Estimates, from a fitted model

ML-estimated formation enthalpy per atom [Gd2SiCl2O4] = -3.46 eV/atom

OK so CaZnSeO has an ML-estimated formation enthalpy of -2.1 eV/atom.